The numbers that follow are not calculations or measurements: all are machine-learned estimates of what the specified method would give. Some random noise has been added.

Turning to the first-neighbour pair formed by substitutional Se and Zn at a site normally held by Ge in germanium, the surrogate HSE06 binding energy (energy released when two neutral defects form a neutral pair) amounts to 1.59 eV.
The pair binding strength (energy by which the neutral pair lies below its separate neutral constituents) for one Cu atom in an interstitial position adjacent to an extra O atom between lattice sites in germanium, according to surrogate HSE06, is 0.9 eV.
In the surrogate HSE06 description of SiGe, ordered as zinc blende (the real alloy is random) with a single La atom replacing Si sitting right next to an extra F atom between lattice sites (remark: all defects neutral), the pairwise binding energy is 1.77 eV.
Within surrogate r2SCAN, the interface segregation energy for interstitial Na at the plane of contact between YIr and Si(001) (remark: an idealized interface) comes to -1.55 eV.
Note on an overlayer of Zn(0001) on orthorhombic perovskite-type LaScO3(100) with 2.2 H atoms per square nanometre at the buried interface (remark: this method failed a lab check: a work of adhesion's change between two substrates): relaxed work of adhesion with surrogate r2SCAN+rVV10 is 0.83 J/m².
Based on surrogate r2SCAN, the minimum segregation energy (interface minus semiconductor interior, at the most favourable site) for the Ga_Si substitutional defect at the plane of contact between Hf3Si2 and Si(001) (remark: an idealized interface) is estimated at about -1.4 eV.
Applied to a monovacancy with four Sn substituted in its first shell in silicon after capturing the Ag_i defect (remark: all defects neutral), surrogate HSE06 gives the interstitial-to-cluster binding energy as 1.32 eV.
The predicted neutral-interstitial binding energy for silicon containing an interstitial Ru atom attached to the dopant-decorated vacancy MgV, using surrogate HSE06, is 3.10 eV.
Our surrogate r2SCAN estimate of the work of separation for HfO2(210) (polar orthorhombic hafnia structure) covered first with F at 0.28 monolayer coverage and then with RuAl(110) (remark: not checked against measurements) is 1.2 J/m².
Method: surrogate r2SCAN+rVV10; property: work of separation after relaxation; structure: Zn(0001)/SiO2(100) (rutile structure) with an amount of H equivalent to 0.40 ML between film and substrate (remark: this method failed a lab check: a work of adhesion's change between two substrates); value: about 0.43 J/m2.
The surrogate HSE06 prediction for the pair binding energy of the nearest-neighbour pair of substitutional P on the O site and F occupying one O site in GeO2 (P42/mnm) (remark: all defects neutral) is 2.1 eV.
The surrogate HSE06 data give the defect-pair binding energy for the 1NN complex of an extra Ni atom between lattice sites with a single Sb atom replacing P in GaP (F-43m) (remark: all defects neutral) as 0.05 eV.
Surrogate r2SCAN predicts the segregation energy per dopant atom for a single Al atom replacing Si where amorphous ZrO1.71N0.19 meets SiGe3(001) (remark: an idealized interface; a learned potential made the glass) to be -0.4 eV.
The surrogate HSE06 prediction for the pair binding energy (energy of the isolated neutral defects minus that of the neutral pair) of a pair of adjacent defects in InGaZnO4 comprising a single W interstitial and Re at a site normally held by In is 2.5 eV.
The pair binding energy for one P atom in place of a host Ge atom and an extra W atom between lattice sites on neighbouring sites in germanium (remark: all defects neutral), according to surrogate HSE06, is 0.7 eV.
The short answer is that the surrogate HSE06 pair binding energy for a defect pair in zinc-blende ZnTe with one Mo atom in an interstitial position next to the C-on-Zn substitution (remark: all defects neutral) is 3.9 eV.
Entry for an overlayer of RuAl(110) on W-ended WC(0001) (tungsten carbide structure) with 11.6 N atoms per square nanometre at the buried interface (remark: this method has passed no lab check, and failed one on pairs that react): surrogate r2SCAN+rVV10 relaxed separation work (lower of the values for leaving the impurity on the film or on the substrate) = 2.7 J/m².
